Surrogate-model predictions for materials that may not exist (not first-principles results):

[ML-DD-r²SCANH with spin-orbit coupling] KAsO3 (potassium metaarsenate) in P-31m, No. 162: energy by which the lowest direct gap exceeds the band gap with the DD-r2SCANH functional = 0.251 eV
[ML-DD-r²SCANH with spin-orbit coupling] Lu2ZrO5 in Cmc21, No. 36: energy by which the lowest direct gap exceeds the band gap with the DD-r2SCANH functional = 0.086 eV
[ML-DD-r²SCANH with spin-orbit coupling] KGeH3 (germylpotassium) in C2/c, No. 15: energy by which the lowest direct gap exceeds the band gap with the DD-r2SCANH functional = 0.088 eV
[ML-DD-r²SCANH with spin-orbit coupling] AgHf2(AsO4)3 in R-3c: energy by which the lowest direct gap exceeds the band gap with the DD-r2SCANH functional = 0.005 eV
[ML-DD-r²SCANH with spin-orbit coupling] ZnPd2O5 in Cmcm, No. 63: energy by which the lowest direct gap exceeds the band gap with the DD-r2SCANH functional = 0.142 eV
[ML-DD-r²SCANH with spin-orbit coupling] CaGeO(TeO3)2 in Ama2, No. 40: energy by which the lowest direct gap exceeds the band gap with the DD-r2SCANH functional = 0.109 eV
[ML-DD-r²SCANH with spin-orbit coupling] CdAsN in I212121, No. 24: energy by which the lowest direct gap exceeds the band gap with the DD-r2SCANH functional = 0.598 eV
[ML-DD-r²SCANH with spin-orbit coupling] K2CsInP2 in Ibam, No. 72: energy by which the lowest direct gap exceeds the band gap with the DD-r2SCANH functional = 0.016 eV
[ML-DD-r²SCANH with spin-orbit coupling] Sr3ZnTe4 in P3m1, No. 156: energy by which the lowest direct gap exceeds the band gap with the DD-r2SCANH functional = 0.009 eV
[ML-DD-r²SCANH with spin-orbit coupling] Mg4Zn8S3N8O in P-1, No. 2: energy by which the lowest direct gap exceeds the band gap with the DD-r2SCANH functional = 0.015 eV
[ML-DD-r²SCANH] Na4Pr2Te3S4 in P2, No. 3 (remark: 4f levels left out): energy by which the lowest direct gap exceeds the band gap with the DD-r2SCANH functional = 0.298 eV
[ML-DD-r²SCANH with spin-orbit coupling] Ba2C3 in P213, No. 198: energy by which the lowest direct gap exceeds the band gap with the DD-r2SCANH functional = 0.038 eV
[ML-DD-r²SCANH with spin-orbit coupling] LiCdMgYS4 in I-4: energy by which the lowest direct gap exceeds the band gap with the DD-r2SCANH functional = 0.019 eV
[ML-DD-r²SCANH with spin-orbit coupling] Ra2ZnSeO6 in P63mc, No. 186: energy by which the lowest direct gap exceeds the band gap with the DD-r2SCANH functional = 0.000 eV
[ML-DD-r²SCANH with spin-orbit coupling] Ag3SbTe2S2 in C2, No. 5: energy by which the lowest direct gap exceeds the band gap with the DD-r2SCANH functional = 0.020 eV
[ML-DD-r²SCANH with spin-orbit coupling] Y7In7GeS23 in P42/nbc, No. 133: energy by which the lowest direct gap exceeds the band gap with the DD-r2SCANH functional = 0.002 eV